Machine-learning estimates for real and hypothetical materials (not simulated directly).

Crystal, Symmetry, Case, Functional, Result
rhodium (Rh), -, In in dilute solid solution, ML-DFT (r2SCAN), enthalpy of solution from the pure element -0.41 eV
Sb₃In₂Ga₃O₁₂, "Ia3̄d, #230", -, "ML-r2SCAN, quasi-harmonic to first order", average linear CTE at 300 K (r2SCAN) 10.2 ppm/K
CsSb₂(331), "Fd3̄m, #227", -, ML-DFT (r2SCAN), WF 2.83 eV
Ta₂Fe₃Co, "R3̄m, #166", -, ML-DFT (r2SCAN), incompressibility 201 GPa